| Compound | Space group | System | Method | Remark | Result |
|---|---|---|---|---|---|
| Zn(0001) on a diamond-type C(111) substrate | - | - | ML-r2SCAN+rVV10 with HSE06 band edges | - | barrier height ΦBn 3.74 eV |
| ZnSnC₄N₁₀O₅ | Cmcm | - | ML-r2SCAN meta-GGA | - | me* 4.8 m_e |
| Si/Ge₀.₉₆₈₇₅Sn₀.₀₃₁₂₅ heterojunction (substrate: Si₀.₆₈₇₅Ge₀.₃₁₂₅(110)) | - | - | ML-HSE06 + spin-orbit coupling | this method failed a lab check | conduction band offset Ec(Ge₀.₉₆₈₇₅Sn₀.₀₃₁₂₅) − Ec(Si) 0.26 eV |
| BaPdAs₂(111̄) surface | C2/m | - | ML-r2SCAN meta-GGA | - | electron work function 3.52 eV |
| a-HfO₂–Al₃Ca interface, with 7 O/nm² at the interface | - | - | ML-r2SCAN meta-GGA | a learned potential made the glass; this method failed a lab check | EWF 3.33 eV |
| calcium antimonide | P3̄m1 | - | ML-r2SCAN+rVV10 | without LO-TO splitting | highest optical phonon frequency at Γ 205 cm⁻¹ |
| Ba₂OTe | P4/nmm | point defect C_O | ML-HSE06 hybrid DFT | further charges may be stable | (0/−) charge transition level above the VBM 2.25 eV |
| Ca21Ta15Mo28N | Cm | - | ML-DFT (PBEsol) | - | G-modulus 28.8 GPa |
| β-Al₀.₅In₀.₂₅Ga₁.₂₅O₃/β-Al₁.₂₅Ga₀.₇₅O₃ heterojunction (substrate: β-Al₀.₇₅Ga₁.₂₅O₃(001)) | - | - | an ML model of a dielectric-dependent hybrid + spin-orbit coupling | this method failed a lab check | valence band offset Ev(β-Al₀.₅In₀.₂₅Ga₁.₂₅O₃) − Ev(β-Al₁.₂₅Ga₀.₇₅O₃) 0.32 eV |
| amorphous Si₀.₅₈Al₀.₁₄Zr₀.₁₅B₀.₁₃O₁.₈₆₅ | - | - | ML-r2SCAN+rVV10 | a learned potential made the glass | mass density (ρ) 2.68 g/cm³ |
| V in an hcp Co matrix (T = 450 K) | - | - | ML-r2SCAN meta-GGA | - | free energy change per solute atom on segregation from the bulk to grain boundaries -0.17 eV |
| C7H3RaNO4 | P1 | - | ML-r2SCAN+rVV10 | - | me* 5.7 m_e |
| CdSiN₂ | I4̄2d | - | ML-r2SCAN+rVV10 | - | G-modulus 98 GPa |
| amorphous Mo₀.₅Ga₀.₃₈P₀.₁₂ | - | - | ML-r2SCAN meta-GGA | a learned potential made the glass; the modulus is about 15% above a fully relaxed glass's | E 152 GPa |
| hafnium | P6₃/mmc | dilute Zr impurity | ML-r2SCAN meta-GGA | - | heat of solution ΔH_sol from the pure element 0.12 eV |
| Tl2PtAs4Se8 | Cm | - | ML-HSE06 hybrid DFT | - | predicted bandgap energy 1.28 eV |
| Sr₂MnTi₂O₇ | P4̄2₁m | - | ML-r2SCAN+U | - | mean linear CTE at room temperature 9.0 ×10⁻⁶ K⁻¹ |
| Mg7ZnSn2Bi3As5 | P-1 | - | ML-DD-r2SCANH with spin-orbit coupling | - | predicted bandgap energy 0.53 eV |
| TmRhBi | P6̄2m | - | ML-r2SCAN meta-GGA | - | formation energy from the elements -0.79 eV per atom |
| In₀.₉₃₇₅Ga₀.₀₆₂₅As/In₀.₆₂₅Al₀.₃₇₅As₀.₄₃₇₅Sb₀.₅₆₂₅ heterojunction (substrate: GaSb(110)) | - | - | ML-HSE06 + spin-orbit coupling | this method failed a lab check | conduction band offset Ec(In₀.₆₂₅Al₀.₃₇₅As₀.₄₃₇₅Sb₀.₅₆₂₅) − Ec(In₀.₉₃₇₅Ga₀.₀₆₂₅As) 0.86 eV |
| Cs₃SiSe₃ | C2/m | point defect Seᵢ | ML-r2SCAN with HSE06 band edges | further charges may be stable | (+/0) charge transition level above the VBM 0.37 eV |
| Ca₂MgWN₄ | Pmn2₁ | - | ML-r2SCAN meta-GGA | - | static relative permittivity 9.9 |
| La₃GaGe(001) surface | Pmmn | - | ML-DFT (PBEsol) | - | electron work function 2.49 eV |
| Be₂Ge₂Sb₃P | C2 | point defect Pd_Ge | ML-r2SCAN with HSE06 band edges | further charges may be stable | (0/−) charge transition level above the VBM 0.30 eV |